# ML estimates (not simulated directly)

[ML-DFT-r2SCAN] Tm2Zn2Ga4S11 (space group Ima2): shear modulus = 30 GPa
[ML-r2SCAN+rVV10 with HSE06 band edges] I-42d AgGaTe2(110) on P-43m Cu3VS4(110): valence band discontinuity ΔE_v (positive if higher in the film) = 0.4 eV
[ML-r2SCAN+rVV10] CdPaCl6 (space group Pban), (201) surface: E_vac − E_VBM = 5.1 eV
[ML-r2SCAN+D4] diarsenic trioxide (As2O3) (space group P21/c) (remark: without LO-TO splitting): highest Γ-point phonon frequency = 830 cm⁻¹
[ML-DFT-r2SCAN] zirconium dodecaboride/germanium(001) stack: interfacial energy γ = 1.5 J/m²
[ML-r2SCAN+rVV10] rhombohedral trifluoride-type aluminum fluoride (01−12) covered by barium(110) (remark: this method failed a lab check): interfacial work of separation = 1.1 J/m²
[ML-r2SCAN with HSE06 band edges] La35LuMo6O72 (space group P1), La vacancy (remark: further charges may be stable): charge-state transition level (+1/0) referenced to the VBM = 1.3 eV
[ML-HSE06 + SOC] In0.6875Al0.3125As0.6875Sb0.3125/In0.1875Ga0.8125Sb heterostructure on a (001) In0.125Al0.875Sb substrate (remark: this method failed a lab check): valence band discontinuity ΔE_v (positive if higher in the first layer) = -0.4 eV
[ML-r2SCAN+rVV10] wolframite-type zinc tungstate (010) covered by zinc(0001) (remark: this method failed a lab check): interfacial work of separation = 0.5 J/m²
[ML-DFT-r2SCAN] crystalline Hf3MoN4–amorphous alumina interface, with 7 O/nm² at the interface (remark: a learned potential made the glass): ideal work of separation with unrelaxed surfaces = 4.4 J/m²
[ML-QSGW] La3Zr3ScN8 (space group R3m): estimated energy gap = 1.5 eV
[ML-r2SCAN+rVV10] Pd-terminated delafossite-type PdCoO2(0001) covered by cadmium(0001) (remark: this method failed a lab check): interfacial work of separation = 3.3 J/m²